## EuYN2 in P4/nmm, Li on Eu's site
ML-DD-RSH-CAM results
remark: further charges may be stable
acceptor ionization energy (0/-): 0.4 eV

## Mg3Nb2In in Pmmm
ML-r2SCAN results
ρ(300 K): 25 μΩ-cm

## ZrGa/H-terminated diamond(001) metal-semiconductor junction
ML-r2SCAN with HSE06 band edges results
remark: this method failed a lab check
n-type SBH: 4.7 eV

## non-crystalline (Al2O3)0.95(Ta2O5)0.05
an ML model of a learned potential results
mass density ρm: 3.3 g/cm3

## Fm-3m LiI(100) on top of Fm-3m CoO(100)
ML-r2SCAN+rVV10 with HSE06 band edges results
valence band offset Ev(LiI) − Ev(CoO): -0.7 eV

## crystalline V3ZrN4 on amorphous Al2O3
ML-r2SCAN results
remark: a learned potential made the glass; this method failed a lab check
effective work function of the metal on the dielectric: 3.5 eV

## Au in P63/mmc, dilute Ag solute
ML-r2SCAN results
E_sol relative to the pure solute element: -0.2 eV

## Bi3Zr on amorphous HfO2
ML-r2SCAN results
remark: a learned potential made the glass; this method failed a lab check
effective work function of the metal on the dielectric: 3.9 eV

## Sr2Mg3Ag in Pmm2
ML-r2SCAN results
bulk modulus B0: 27 GPa

## CaIr2Pd2 in P4/nmm, (001)-oriented surface
ML-r2SCAN results
WF: 2.8 eV

## Y4AuC2Bi in P4mm, (112)-oriented surface
ML-r2SCAN results
WF: 3.0 eV

## P63/mmc InSe(0001) on top of P4/nmm LaOF(101)
ML-r2SCAN+rVV10 with HSE06 band edges results
valence band offset Ev(InSe) − Ev(LaOF): 1.0 eV